Output of a DFT surrogate:

Formula; Space group; Theory; Electrical resistivity at 300 K [micro-ohm cm]
orthorhombic La3GeC; Pmc2_1; ML-DFT (r2SCAN); 225
monoclinic ZnGa8Al2; C2/m; ML-DFT (r2SCAN); 15.3
orthorhombic La3Pd2Sn3; Cmcm; ML-DFT (r2SCAN); 90
triclinic Ca2LaCu2Si2S; P-1; ML-DFT (PBEsol); 49
monoclinic Mg8RhAg2; C2/m; ML-DFT (r2SCAN); 9.1
CaNiRuB2; Fdd2; ML-DFT (r2SCAN); 48
BaIn5; P6/mmm; ML-DFT (r2SCAN); 46.2
trigonal Ti2Nb5GaN5; P3m1; ML-DFT (r2SCAN); 67
tetragonal HfPd12In3; P4/mmm; ML-DFT (r2SCAN); 22.4
NaHf5Te10; P-1; ML-DFT (r2SCAN); 122
hexagonal Ta4Al6Te2N3; P6_3/mmc; ML-DFT (r2SCAN); 47
hexagonal Ti4SnC2P; P-6m2; ML-DFT (r2SCAN); 19.3
tetragonal Pd9Si2Sb; P4/mmm; ML-PBEsol + SOC; 36.8
Dy3NO2; C2/c; ML-DFT (r2SCAN); 20.4
tetragonal Zr6IrAu; I4/mmm; ML-PBEsol + SOC; 44.5
orthorhombic CaP2Ge; Pmmn; ML-DFT (PBEsol); 41.2
orthorhombic CaPt4; Cmmm; ML-DFT (r2SCAN); 18.5
LaAg2; Fd-3m; ML-DFT (r2SCAN); 43.3
trigonal Hf4CNS2; P-3m1; ML-DFT (PBEsol); 22.9
orthorhombic Ag3Ge2; Pmma; ML-DFT (r2SCAN); 19.8
hexagonal TiAuSn; P6_3mc; ML-DFT (r2SCAN); 120
Zr3Ti2B8N; P-6m2; ML-DFT (r2SCAN); 11.2
orthorhombic RbTi4N5; Ama2; ML-DFT (r2SCAN); 68
rhombohedral Eu4S3; R-3m; ML-DFT (r2SCAN); 45.8